Surrogate-model predictions

hafnium(IV) silicate in I41/amd, #141, defect pair of a Cd-on-Si substitution and a Si monovacancy (Cd_Si–V_Si) / ML-estimated HSE (remark: shallow levels aren't counted) / transition level below conduction band (+2/+1): 7.11 eV
ferroelectric orthorhombic hafnium(IV) oxide, defect pair of an I-on-O substitution and a Lu-on-Hf substitution (I_O–Lu_Hf) / estimated HSE (remark: shallow levels aren't counted) / transition level below conduction band (0/-2): 0.88 eV
rutile TiO2 in P42/mnm, Ga on Ti's site next to W on Ti's site / ML-predicted HSE (remark: shallow levels aren't counted) / transition level below conduction band (+2/+1): 3.17 eV
diamond cubic Si in Fd-3m, interstitial Co next to interstitial Cu / ML-HSE (remark: shallow levels aren't counted) / transition level below conduction band (+1/0): 0.4 eV
aluminium nitride, defect pair of a Ga-on-Al substitution and the Fe interstitial (Ga_Al–Fe_i) / surrogate HSE (remark: shallow levels aren't counted) / transition level below conduction band (+1/0): 2.2 eV
magnesium monoxide, defect pair of the Cr interstitial and the H interstitial (Cr_i–H_i) / estimated HSE (remark: shallow levels aren't counted) / transition level below conduction band (+4/+3): 5.32 eV
gallium monoarsenide, defect pair of a Ga antisite on the As site and the F interstitial (Ga_As–F_i) / ML-HSE (remark: shallow levels aren't counted) / transition level below conduction band (-1/-2): 0.22 eV
β-gallium sesquioxide, defect pair of a La-on-Ga substitution and an Y-on-Ga substitution (La_Ga–Y_Ga) / estimated HSE (remark: shallow levels aren't counted) / transition level below conduction band (+1/0): 3.6 eV
gallium mononitride, defect pair of a N monovacancy and a N monovacancy (V_N–V_N) / estimated HSE (remark: shallow levels aren't counted) / transition level below conduction band (+2/+1): 0.8 eV
monoclinic ZrO2 in P21/c, In on Zr's site next to Sr on Zr's site / ML-predicted HSE (remark: shallow levels aren't counted) / transition level below conduction band (-1/-3): 3.46 eV
zinc-blende boron nitride, defect pair of a P-on-N substitution and the vanadium interstitial / estimated HSE (remark: shallow levels aren't counted) / transition level below conduction band (0/-1): 0.67 eV
4H-carborundum, defect pair of an Ag-on-C substitution and the N interstitial (Ag_C–N_i) / estimated HSE (remark: shallow levels aren't counted) / transition level below conduction band (0/-1): 1.45 eV